Estimated by a model fitted to DFT

Calculations on the complex formed by a B dopant on a Si site and a vanadium dopant on a Ge site in zinc blende SiGe [F-43m] (ordered alloy) with ML-HSE06 (remark: shallow levels aren't counted) yield a (2−/0) defect level above the top of the valence band of 0.93 eV.
With estimated HSE06, we obtain for the complex formed by a K dopant on an Al site and a La dopant on an Al site (K_Al–La_Al) in aluminum nitride a complex binding energy (isolated defects minus complex) for K_Al^{+} + La_Al^{0} → (K_Al-La_Al)^{+} of 0.62 eV.
Calculations on Na on Ge's site next to Pd on Ge's site in diamond-cubic Ge [Fd-3m] with ML-HSE06 (remark: shallow levels aren't counted) yield a (2−/−) defect level above the top of the valence band of 0.61 eV.
With estimated HSE06, we obtain for the complex formed by a Be dopant on a Si site and an interstitial N atom (Be_Si–N_i) in 3C-silicon carbide a complex binding energy (isolated defects minus complex) for Be_Si^{0} + N_i^{2+} → (Be_Si-N_i)^{2+} of 3.02 eV.
Calculations on the complex formed by a Be dopant on a Si site and O on the N site (Be_Si–O_N) in sinoite (disilicon dinitride oxide) with ML-estimated HSE06 yield a complex binding energy (isolated defects minus complex) for Be_Si^{0} + O_N^{+} → (Be_Si-O_N)^{+} of 1.32 eV.
Calculations on the complex formed by a Se dopant on an O site and an Y dopant on a Hf site (Se_O–Y_Hf) in polar orthorhombic hafnium oxide [Pca21] with surrogate HSE06 yield a complex binding energy (isolated defects minus complex) for Se_O^{2-} + Y_Hf^{-} → (Se_O-Y_Hf)^{3-} of 0.09 eV.
Calculations on the complex formed by Ce on the O site and a P dopant on a Ce site (Ce_O–P_Ce) in ceria (CeO2) [Fm-3m] with estimated HSE06 yield a complex binding energy (isolated defects minus complex) for Ce_O^{3+} + P_Ce^{+} → (Ce_O-P_Ce)^{4+} of 2.29 eV.
With surrogate HSE06, we obtain for the complex formed by a Ca dopant on a Ge site and a Mg dopant on a Ge site (Ca_Ge–Mg_Ge) in hexagonal germanium dioxide a complex binding energy (isolated defects minus complex) for E_F at midgap of 1.78 eV.